Estimates from a network trained on simulations (not calculations):

With ML-r2SCAN with HSE06 band edges, we obtain for a substitutional O impurity at the Zn site in triclinic InZn₃CuS₅ (P1) (in the growth that favours it most) (remark: further charges may be stable) a ΔHf (EF = E_VBM + Eg/2) of 2.2 eV.
Calculations on a SnTa electrode on amorphous HfO₂, with 2 interfacial O atoms per nm² with ML-r²SCAN (remark: a learned potential made the glass) yield an unrelaxed work of adhesion of 1.6 J/m^2.
Calculations on Yb on top of CdTe(001) with ML-r²SCAN yield an interface energy E_int of -2.9 J/m^2.
Calculations on Ta3Ni2Cu2Zr4 (Pm) with ML-r²SCAN yield a plasma frequency of 2.7 eV.
With ML-r2SCAN+rVV10, we obtain for non-crystalline 46.5ZrO₂-37.2HfO₂-16.3La₂O₃ (mol%) (remark: a learned potential made the glass) an elastic modulus of 119 GPa.
With ML-r²SCAN, we obtain for orthorhombic Ag₃Sc₆As₃P₄S₅ (Pnma) (remark: without LO-TO splitting) a highest optical phonon frequency at Γ of 421 cm-1.
Calculations on the (110) surface of cubic Al₂SrO₄ (Fd-3m) with ML-r2SCAN+rVV10 yield an ionization energy of 4.7 eV.
With ML-r²SCAN, we obtain for monoclinic TaYbCa₂O₆ (P2₁/c) a hole effective mass mp* of 8 m_0.
Calculations on In0.25Ga0.75As/Si0.65625Ge0.34375 on GaP(001) with ML-HSE06+SOC (remark: this method failed a lab check) yield a conduction band offset (Si₀.₆₅₆₂₅Ge₀.₃₄₃₇₅ relative to In₀.₂₅Ga₀.₇₅As) of -0.1 eV.
With an ML model of a dielectric-dependent hybrid+SOC, we obtain for the SrTiO₃/SrSn₀.₅Ti₀.₅O₃ interface, strained to BaSn₀.₂₅Ti₀.₇₅O₃ (001) (remark: this method failed a lab check) a conduction band offset (SrSn₀.₅Ti₀.₅O₃ relative to SrTiO₃) of 1.1 eV.
With ML-HSE06, we obtain for a substitutional Fe impurity at the La site in hexagonal CuLa₃SiSe₇ (P6₃) (remark: further charges may be stable) a (+/0) defect level above the top of the valence band of 0.0 eV.
Calculations on trigonal FeAlCa₂O₅ (P-3) with ML-r2SCAN+U and HSE06 yield a static εr of 17.
Calculations on rhombohedral RuZr₆N (R3m) with ML-r²SCAN yield a B0 of 126 GPa.
With ML-HSE06, we obtain for the (110) surface of orthorhombic Ag₃RhP₂S₈ (Pmna) (from the bulk band edges) an ionization energy of 6.3 eV.
Calculations on non-crystalline Ge₃₃Sb₅Te₁₈Se₄₄ with ML-r2SCAN+rVV10 (remark: a learned potential made the glass) yield a ΔEf of -0.1 eV/atom.
With ML-r2SCAN+U, we obtain for the (10-14) surface of MnGe(BO3)2 (R-3) (from the bulk band edges) an ionization energy of 7.2 eV.